ML estimates (not calculations).

Q: What does ML-r²SCAN give for Zn4As2Te (Cmcm)?
A: The mean electron mass is 0.148 m_e.